Estimated by a model fitted to DFT

## Im-3m Mo(110) on Pm-3m CsPbCl$_{3}$(110)
surrogate r²SCAN+rVV10 results
remark: this method failed a lab check: work of separation
separation work: 1.2 J m⁻²

## R-3m Sr$_{2}$NBr(10-14) on P4$_{2}$/mnm MgF$_{2}$(101)
surrogate r²SCAN+rVV10 results
separation work: 0.54 J m⁻²

## Fm-3m NbC(100) on P4/mmm TiAl(101)
surrogate r²SCAN+rVV10 results
separation work: 2.77 J m⁻²

## Fm-3m HfN(100) on Pm-3n Cr$_{3}$Si(100)
surrogate r²SCAN+rVV10 results
separation work: 4.07 J m⁻²

## P6$_{3}$/mmc Hf$_{3}$Al$_{3}$C$_{5}$(0001) on Cmc2$_{1}$ BaMgF$_{4}$(010)
surrogate r²SCAN+rVV10 results
remark: this method failed a lab check: work of separation
separation work: 1.04 J m⁻²

## Fm-3m K2S(110) on P42/nmc ZrO2(001)
surrogate r²SCAN+rVV10 results
separation work: 0.64 J m⁻²

## Ca(001) on SrMoO3(110) (cubic perovskite structure)
surrogate r²SCAN+rVV10 results
remark: this method has passed no lab check, and failed one on pairs that react
ideal work of separation (W$_{sep}$): 1.68 J m⁻²

## P4/mmm TiAl(001) on R-3m BaGeF6(11-20)
surrogate r²SCAN+rVV10 results
remark: this method failed a lab check: work of separation
separation work: 0.96 J m⁻²

## P6$_{3}$/m Nb$_{3}$Te$_{4}$(10-10) on C222$_{1}$ Y$_{3}$TaO$_{7}$(100)
surrogate r²SCAN+rVV10 results
remark: this method failed a lab check: work of separation
separation work: 1.26 J m⁻²

## P2$_{1}$/c Ba$_{2}$Bi$_{2}$O$_{5}$(100) on Pmn2$_{1}$ Cu$_{3}$PSe$_{4}$(010)
surrogate r²SCAN+rVV10 results
separation work: 0.55 J m⁻²

## P4/mmm CuAu(110) on Pm-3m TbMg(110)
surrogate r²SCAN+rVV10 results
separation work: 2.86 J m⁻²

## Fm-3m Rh(100) on Imma Zn$_{2}$SnO$_{4}$(001) [spinel (100)]
surrogate r²SCAN+rVV10 results
remark: this method failed a lab check: work of separation
separation work: 2.2 J m⁻²